# Machine-learning estimates for real and hypothetical materials (not calculations)

According to ML-r2SCAN+rVV10, Se5Zr2 [No. 11] (300 K) has a median free path (heat carriers) of 39 nm.
According to ML-r2SCAN+U, CoN2O10V2 [No. 14] (300 K) has a median free path (heat carriers) of 15 nm.
At the ML-r2SCAN+rVV10 level, As4Ga2Sr3 [No. 15] (300 K) shows a median free path (heat carriers) of 27 nm.
At the ML-r2SCAN+rVV10 level, Al2Ga5Sb3As4 [Pnma] (at 300 K) shows a median free path (heat carriers) of 209 nm.
At the ML-DFT-r2SCAN level, CrFO3Se [No. 62] (300 K) shows a median free path (heat carriers) of 40 nm.
At the ML-r2SCAN+U level, B2Cd3O8Pt [No. 12] (300 K) shows a median free path (heat carriers) of 49 nm.
At the ML-DFT-r2SCAN level, Ga3O7P [No. 160] (300 K) shows a median free path (heat carriers) of 42 nm.
At the ML-DFT-r2SCAN level, AuPS3 [No. 136] (300 K) shows a median free path (heat carriers) of 17 nm.
According to ML-r2SCAN+rVV10, Ba2NaMgBi2 [C2/m] (at 300 K) has a median free path (heat carriers) of 22 nm.
At the ML-DFT-r2SCAN level, ErK3O3 [No. 12] (300 K) shows a median free path (heat carriers) of 14 nm.
According to ML-DFT-r2SCAN, Bi2La18Mo3O41S [No. 148] (300 K) has a median free path (heat carriers) of 36 nm.
At the ML-DFT-r2SCAN level, SrCa2O3 [Immm] (at 300 K) shows a median free path (heat carriers) of 39 nm.
According to ML-DFT-r2SCAN, BaO9Si3Sr2 [No. 2] (300 K) has a median free path (heat carriers) of 20 nm.
At the ML-DFT-r2SCAN level, Mn3In3Cu4Ag2S12 [P21/m] (at 300 K) shows a median free path (heat carriers) of 26 nm.
At the ML-DFT-r2SCAN level, As2NaO8Ru [No. 12] (300 K) shows a median free path (heat carriers) of 9 nm.
At the ML-r2SCAN+rVV10 level, CdMg2S2Se [No. 36] (300 K) shows a median free path (heat carriers) of 115 nm.
According to ML-DFT-r2SCAN, calcium fluorotitanate [No. 148] (300 K) has a median free path (heat carriers) of 1.9 nm.
At the ML-DFT-r2SCAN level, MgO10P2Rb2W [No. 1] (300 K) shows a median free path (heat carriers) of 5 nm.
At the ML-DFT-r2SCAN level, zinc difluoride [No. 14] (300 K) shows a median free path (heat carriers) of 10 nm.
At the ML-DFT-r2SCAN level, sodium rhenate(VII) [No. 88] (300 K) shows a median free path (heat carriers) of 4 nm.
At the ML-DFT-r2SCAN level, lanthanum tungsten nitride [No. 63] (300 K) shows a median free path (heat carriers) of 46 nm.
According to ML-DFT-r2SCAN, AgGeP2S8 [No. 12] (300 K) has a median free path (heat carriers) of 10 nm.
According to ML-DFT-r2SCAN, Co2FNa5S4 [No. 107] (300 K) has a median free path (heat carriers) of 16 nm.
At the ML-DFT-r2SCAN level, Al6BeF27Sn [No. 87] (300 K) shows a median free path (heat carriers) of 6 nm.
According to ML-r2SCAN+U, BiNb3NiO13Pb3 [No. 20] (300 K) has a median free path (heat carriers) of 2.4 nm.
At the ML-r2SCAN+rVV10 level, BaCaS4Sn2 [No. 10] (300 K) shows a median free path (heat carriers) of 4 nm.
At the ML-r2SCAN+rVV10 level, CdCu2SSnTe3 [No. 8] (300 K) shows a median free path (heat carriers) of 110 nm.
According to ML-r2SCAN+rVV10, AgCa2GaSe4 [No. 31] (300 K) has a median free path (heat carriers) of 8 nm.
According to ML-DFT-r2SCAN, InGa3Ag4S8 [Pnma] (at 300 K) has a median free path (heat carriers) of 15 nm.
According to ML-DFT-r2SCAN, CdH2 [No. 72] (300 K) has a median free path (heat carriers) of 26 nm.
At the ML-r2SCAN+rVV10 level, Rb5Pr5Te6S4 [P21] (at 300 K) shows a median free path (heat carriers) of 17 nm.